ML-r2SCAN predicts that crystalline Mo3Rh on amorphous Al2O3 (remark: a learned potential made the glass; this method failed a lab check) has an effective workfunction Φ_eff of 4.4 eV.

ML-r2SCAN gives the MnZr/a-ZrO2 interface, with 7 O/nm² at the interface (remark: a learned potential made the glass; this method failed a lab check) an effective workfunction Φ_eff of 3.7 eV.

ML-r2SCAN predicts that the CdIr/a-Al2O3 interface (remark: a learned potential made the glass; this method failed a lab check) has an effective workfunction Φ_eff of 4.0 eV.

ML-r2SCAN predicts that the Hf3Tl/a-HfO2 interface, with 4.5 O/nm² at the interface (remark: a learned potential made the glass; this method failed a lab check) has an effective workfunction Φ_eff of 3.6 eV.

ML-r2SCAN gives the CdTc/a-ZrO2 interface (remark: a learned potential made the glass; this method failed a lab check) an effective workfunction Φ_eff of 3.9 eV.

ML-r2SCAN predicts that the crystalline Ta3HfN4/a-Al2O3 interface (remark: a learned potential made the glass; this method failed a lab check) has an effective workfunction Φ_eff of 4.7 eV.

ML-r2SCAN predicts that AlOs on amorphous ZrO2 (remark: a learned potential made the glass; this method failed a lab check) has an effective workfunction Φ_eff of 3.9 eV.

ML-r2SCAN predicts that the crystalline V3Cd/a-ZrO2 interface (remark: a learned potential made the glass; this method failed a lab check) has an effective workfunction Φ_eff of 3.7 eV.

ML-r2SCAN gives Mg3Hf on amorphous ZrO2 (remark: a learned potential made the glass; this method failed a lab check) an effective workfunction Φ_eff of 3.5 eV.

ML-r2SCAN gives the crystalline CuZr/a-HfO2 interface (remark: a learned potential made the glass; this method failed a lab check) an effective workfunction Φ_eff of 3.6 eV.

ML-r2SCAN gives crystalline Sc3Zr on amorphous HfO2 (remark: a learned potential made the glass; this method failed a lab check) an effective workfunction Φ_eff of 3.4 eV.

ML-r2SCAN gives the Sn3Mg/a-Al2O3 interface (remark: a learned potential made the glass; this method failed a lab check) an effective workfunction Φ_eff of 3.7 eV.

ML-r2SCAN gives the crystalline Ti3CoN4/a-HfSiO4 interface (remark: a learned potential made the glass; this method failed a lab check) an effective workfunction Φ_eff of 4.1 eV.

ML-r2SCAN gives the Be3Ta/a-Al2O3 interface (remark: a learned potential made the glass; this method failed a lab check) an effective workfunction Φ_eff of 3.8 eV.

ML-r2SCAN gives the Pt3Sb/a-ZrO2 interface, with 2 O/nm² at the interface (remark: a learned potential made the glass; this method failed a lab check) an effective workfunction Φ_eff of 5.2 eV.

ML-r2SCAN predicts that the V3Cd/a-ZrO2 interface (remark: a learned potential made the glass; this method failed a lab check) has an effective workfunction Φ_eff of 3.9 eV.

ML-r2SCAN predicts that the largely disordered CrZr/a-ZrO2 interface, with 7 O/nm² at the interface (remark: a learned potential made the glass; this method failed a lab check) has an effective workfunction Φ_eff of 3.6 eV.

ML-r2SCAN gives the crystalline Nb3TiN4/a-Al2O3 interface (remark: a learned potential made the glass; this method failed a lab check) an effective workfunction Φ_eff of 3.8 eV.

ML-r2SCAN gives Ti3W on amorphous Al2O3 (remark: a learned potential made the glass; this method failed a lab check) an effective workfunction Φ_eff of 3.7 eV.

ML-r2SCAN gives the crystalline W3YN4/a-HfO2 interface (remark: a learned potential made the glass; this method failed a lab check) an effective workfunction Φ_eff of 3.9 eV.

ML-r2SCAN predicts that the largely disordered MnIr/a-Al2O3 interface, with 2 O/nm² at the interface (remark: a learned potential made the glass; this method failed a lab check) has an effective workfunction Φ_eff of 5.0 eV.

ML-r2SCAN predicts that the largely disordered LaRe/a-HfSiO4 interface, with 7 O/nm² at the interface (remark: a learned potential made the glass; this method failed a lab check) has an effective workfunction Φ_eff of 3.5 eV.

ML-r2SCAN gives the largely disordered Sr/a-SiO2 interface (remark: a learned potential made the glass; this method failed a lab check) an effective workfunction Φ_eff of 2.8 eV.

ML-r2SCAN gives crystalline RuTa on amorphous HfSiO4 with 4.5 O/nm² between them (remark: a learned potential made the glass; this method failed a lab check) an effective workfunction Φ_eff of 4.7 eV.

ML-r2SCAN predicts that the PtTi/a-HfSiO4 interface, with 7 O/nm² at the interface (remark: a learned potential made the glass; this method failed a lab check) has an effective workfunction Φ_eff of 4.7 eV.

ML-r2SCAN gives the BiMo/a-ZrO2 interface, with 7 O/nm² at the interface (remark: a learned potential made the glass; this method failed a lab check) an effective workfunction Φ_eff of 4.7 eV.

ML-r2SCAN gives the crystalline W3Zr/a-SiO2 interface (remark: a learned potential made the glass; this method failed a lab check) an effective workfunction Φ_eff of 4.0 eV.

ML-r2SCAN gives Ba3Cd on amorphous Al2O3 (remark: a learned potential made the glass; this method failed a lab check) an effective workfunction Φ_eff of 3.3 eV.

ML-r2SCAN predicts that crystalline Zr3Ta on amorphous ZrO2 (remark: a learned potential made the glass; this method failed a lab check) has an effective workfunction Φ_eff of 3.6 eV.

ML-r2SCAN gives the largely disordered Zn3Ir/a-ZrO2 interface (remark: a learned potential made the glass; this method failed a lab check) an effective workfunction Φ_eff of 4.0 eV.

ML-r2SCAN predicts that the Si3Mg/a-Al2O3 interface (remark: a learned potential made the glass; this method failed a lab check) has an effective workfunction Φ_eff of 3.6 eV.

ML-r2SCAN gives the crystalline W3Lu/a-Al2O3 interface, with 7 O/nm² at the interface (remark: a learned potential made the glass; this method failed a lab check) an effective workfunction Φ_eff of 3.8 eV.